# ML estimates for possibly hypothetical materials

C0.96H0.04 glass (ρ = 2.505 g/cm³) / ML-r2SCAN+rVV10 (remark: a learned potential made the glass) / per-atom formation energy 0.57 eV atom⁻¹
Ba3SrTi2Tc2O12 (space group Pn-3m) / ML-DFT-r2SCAN / rigidity modulus 113 GPa
Sn/Ge0.90625Sn0.09375 on Si0.53125Ge0.46875(001) / ML-HSE06 with spin–orbit coupling (remark: this method failed a lab check) / VBO (Sn − Ge0.90625Sn0.09375) -0.10 eV
Zn3O2S (space group Pmc21) / ML-DD-r2SCANH with spin-orbit coupling / predicted band-gap energy 3.14 eV